Machine-learning estimates, not calculations

| Crystal | Space group | Case | Theory | Result |
|---|---|---|---|---|
| wurtzite GaN | P63mc | S on N's site next to interstitial K | surrogate HSE | E$_b$ (S$_{N}^{+1}$ + K$_{i}^{+1}$ → (S$_{N}$-K$_{i}$)$^{+2}$, positive if bound) -0.45 eV |
| tetragonal SrTiO3 | I4/mcm | I on O's site next to Na on Ti's site | estimated HSE | E$_b$ (neutral pair from neutral constituents, positive if bound) 3.92 eV |
| BN | F-43m | Fe on B's site next to Nb on B's site | ML-HSE | E$_b$ (Fermi level at the conduction band minimum, positive if bound) 1.02 eV |
| θ-aluminum(III) oxide | C2/m | Mn substituting for Al complexed with Si substituting for O | ML-predicted HSE | E$_b$ (neutral pair from neutral constituents, positive if bound) 1.55 eV |
| quartz (silicon(IV) oxide) | P3$_2$21 | Na substituting for Si complexed with an O self-interstitial | surrogate HSE | E$_b$ (Fermi level at the valence band maximum, positive if bound) 2.47 eV |
| anatase TiO2 | I41/amd | interstitial H next to interstitial Na | ML-HSE | E$_b$ (H$_{i}^{+1}$ + Na$_{i}^{+1}$ → (H$_{i}$-Na$_{i}$)$^{+2}$, positive if bound) -0.03 eV |
| zinc-blende InP | F-43m | Cl on P's site next to Si on In's site | estimated HSE | E$_b$ (Cl$_{P}^{+2}$ + Si$_{In}^{+1}$ → (Cl$_{P}$-Si$_{In}$)$^{+3}$, positive if bound) -0.76 eV |
| monoclinic HfO2 | P21/c | Nb on Hf's site next to W on Hf's site | ML-predicted HSE | E$_b$ (neutral pair from neutral constituents, positive if bound) 0.05 eV |
| sinoite (disilicon dinitride oxide) | - | Mg substituting for Si complexed with Y substituting for Si | ML-predicted HSE | E$_b$ (Fermi level at the conduction band minimum, positive if bound) -1.32 eV |
| cubic gallium monophosphide | - | vacant Ga site complexed with interstitial O | ML-HSE | E$_b$ (Va$_{Ga}^{-1}$ + O$_{i}^{0}$ → (Va$_{Ga}$-O$_{i}$)$^{-1}$, positive if bound) 1.19 eV |
| cubic gallium monoarsenide | - | antisite Ga on the As sublattice complexed with Li substituting for Ga | estimated HSE | E$_b$ (Ga$_{As}^{+1}$ + Li$_{Ga}^{0}$ → (Ga$_{As}$-Li$_{Ga}$)$^{+1}$, positive if bound) 1.63 eV |
| 4H-carborundum | - | Ge substituting for Si complexed with I substituting for C | estimated HSE | E$_b$ (Ge$_{Si}^{0}$ + I$_{C}^{0}$ → (Ge$_{Si}$-I$_{C}$)$^{0}$, positive if bound) 0.01 eV |